README: all listed values are machine-learned estimates of what the stated method would give and should not be cited as calculations or measurements. Some random noise has been added.

Going by ML-HSE, the binding energy of the complex (neutral defects, positive = bound) for a pair made of substitutional vanadium and substitutional boron in diamond cubic Si should be 1.56 eV.
As for Cl at an interstitial site added to a vacancy whose nearest neighbours include four B in diamond-cubic germanium (remark: all defects neutral), the interstitial trapping energy with ML-HSE comes out at 4.99 eV.
The ML-HSE functional places the total complex binding energy (summed formation energies of the neutral constituents minus that of the neutral cluster) for a vacancy with three C and one S on neighbouring lattice sites in α-germanium at 2.9 eV.
The ML-HSE functional places the binding energy (neutral pair from neutral constituents, positive means attraction) for a boron–chromium defect pair (BGe–CrGe) in Ge at about 0.3 eV.
For the capture energy (drop in energy on adding one neutral interstitial to the neutral cluster) of the defect in diamond-cubic Ge made by adding one Zr atom in an interstitial position to the Ga2V complex, ML-HSE yields 2.6 eV.
For reference, the ML-HSE pairing energy (neutral pair from neutral constituents, energy released on pairing) for the H–Br complex (H_Ge–Br_Ge) in zinc-blende Si₀.₅Ge₀.₅ (F4̄3m, an ordered alloy) is 2.79 eV.
The ML-HSE functional places the binding energy (positive if they attract) (between neutral defects) for Al on Ge's site next to P on Si's site in zinc-blende SiGe (F-43m, an ordered alloy) at about 1.9 eV.
If ML-HSE is used for H at the Ge position next to Y at the Ge position in zincblende SiGe (compositionally ordered alloy), the resulting E_bind for neutral pair from neutral constituents (positive means attraction) is 2.79 eV.
The ML-HSE total neutral-cluster binding energy for a complex of one vacancy and four B on adjoining lattice sites in diamond cubic Si (Fd-3m) is 3.03 eV.
Within ML-HSE, the binding energy (positive if they attract) (between neutral defects) for H on a lattice site complexed with W on a lattice site in Ge (germanium) comes to 2.4 eV.
